crystal & symmetry & method & mh* [mₑ] \\
\hline
triclinic NaO8RhS2 & P-1 & ML-r2SCAN meta-GGA & 5 \\